Estimated by a model fitted to DFT

| compound | method | remark | result |
|---|---|---|---|
| Ce(111) bonded to Mo-ended MoB₂(0001) | ML-r2SCAN+rVV10 | this method has passed no lab check, and failed one on pairs that react | work of separation (WoS) 3.36 J/m² |
| P-3m1 CaMg2N2(10-11) on R-3m RbPrSe2(10-11) | ML-r2SCAN+rVV10 | - | work of interfacial separation 0.43 J/m² |
| cubic GeTe(100) deposited on orthorhombic GaO₂H(100) | ML-r2SCAN+rVV10 | - | work of interfacial separation 0.27 J/m² |
| TiSi₂(111) (Fddd) deposited on trigonal SrMg₂Bi₂(101̄1) | ML-r2SCAN+rVV10 | this method failed a lab check: work of separation | work of interfacial separation 0.98 J/m² |
| Pm-3m Pd3Sn(111) on F-43m SiGe(110) | ML-r2SCAN+rVV10 | this method failed a lab check: work of separation | work of interfacial separation 2.41 J/m² |
| tetragonal Ta₃B₂(100) deposited on orthorhombic W₂C(010) | ML-r2SCAN+rVV10 | - | work of interfacial separation 5.46 J/m² |
| Fm-3m MgSe(100) on Fm-3m PbSe(100) | ML-r2SCAN+rVV10 | - | work of interfacial separation 0.36 J/m² |
| monoclinic TaSe₃(102̄) deposited on cubic YNi₂(110) | ML-r2SCAN+rVV10 | - | work of interfacial separation 2.25 J/m² |
| cubic HfC(100) deposited on cubic ZnAl₂S₄(100) | ML-r2SCAN+rVV10 | this method failed a lab check: work of separation | work of interfacial separation 0.76 J/m² |
| monoclinic Hf₂Te(001) deposited on cubic SrHg(110) | ML-r2SCAN+rVV10 | - | work of interfacial separation 1.09 J/m² |
| P63/mmc Cd(10-10) on Pnma YFeO3(110) | ML-r2SCAN+rVV10 | this method failed a lab check: work of separation | work of interfacial separation 1.03 J/m² |
| hexagonal TaS₂(0001) deposited on orthorhombic NiFe₂O₄(100) [spinel (110)] | ML-r2SCAN+rVV10 | this method failed a lab check: work of separation | work of interfacial separation 0.41 J/m² |
| cubic Ca₂Ta₂O₇(100) deposited on TiO₂(112) (I4₁/amd) | ML-r2SCAN+rVV10 | - | work of interfacial separation 1.37 J/m² |
| Pm-3m SrTl(100) on Fm-3m Co2MnSi(110) | ML-r2SCAN+rVV10 | - | work of interfacial separation 2.11 J/m² |
| Fm-3m Au(111) on Fd-3m Ge(100) | ML-r2SCAN+rVV10 | this method failed a lab check: work of separation | work of interfacial separation 1.88 J/m² |
| Fm-3m Ca(110) on Fd-3m LaRu2(110) | ML-r2SCAN+rVV10 | - | work of interfacial separation 2.19 J/m² |
| P63/mmc AlTi4N3(0001) on R-3m Ti8C5(01-15) | ML-r2SCAN+rVV10 | - | work of interfacial separation 3.88 J/m² |
| P-6m2 MoC(10-10) on P42/mnm TiO2(101) | ML-r2SCAN+rVV10 | this method failed a lab check: work of separation | work of interfacial separation 1.6 J/m² |
| hexagonal WC(101̄0) deposited on tetragonal Hf₃Si₂(100) | ML-r2SCAN+rVV10 | - | work of interfacial separation 4.33 J/m² |
| cubic HoRh(111) deposited on trigonal Sb₂Te(0001) | ML-r2SCAN+rVV10 | - | work of interfacial separation 2.37 J/m² |
| cubic NbRh₃(100) deposited on tetragonal AlInP₂(001) [zincblende (100)] | ML-r2SCAN+rVV10 | this method failed a lab check: work of separation | work of interfacial separation 3.07 J/m² |
| cubic ThGe(100) deposited on cubic BaO(100) | ML-r2SCAN+rVV10 | this method failed a lab check: work of separation | work of interfacial separation 1.06 J/m² |
| P-3m1 NiTe2(0001) on R3m MoS2(0001) | ML-r2SCAN+rVV10 | this method failed a lab check: work of separation | work of interfacial separation 0.32 J/m² |
| C2/c YNbO4(010) on Fm-3m Cs2ZrCl6(100) | ML-r2SCAN+rVV10 | - | work of interfacial separation 0.24 J/m² |
| tetragonal Th₂N₂Te(103) deposited on tetragonal BaTiO₃(210) | ML-r2SCAN+rVV10 | - | work of interfacial separation 1.94 J/m² |
| tetragonal Ta₅Ge₃(110) deposited on monoclinic HfSe₃(001) | ML-r2SCAN+rVV10 | this method failed a lab check: work of separation | work of interfacial separation 1.86 J/m² |
| tetragonal AgInS₂(101) deposited on rhombohedral TlErS₂(0001) | ML-r2SCAN+rVV10 | - | work of interfacial separation 0.26 J/m² |
| hexagonal LaSeF(101̄2) deposited on hexagonal WS₂(0001) | ML-r2SCAN+rVV10 | - | work of interfacial separation 0.42 J/m² |
| orthorhombic Zr₂Se(010) deposited on rhombohedral InSe(0001) | ML-r2SCAN+rVV10 | this method failed a lab check: work of separation | work of interfacial separation 1.65 J/m² |
| rhombohedral HgIn(011̄2) deposited on trigonal SnSe₂(0001) | ML-r2SCAN+rVV10 | this method failed a lab check: work of separation | work of interfacial separation 0.74 J/m² |
| cubic TiW(110) [bcc (110)] deposited on tetragonal Ti₅Te₄(100) | ML-r2SCAN+rVV10 | - | work of interfacial separation 1.56 J/m² |
| tetragonal Ca₄Bi₂O(001) deposited on cubic BAs(100) | ML-r2SCAN+rVV10 | - | work of interfacial separation 1.16 J/m² |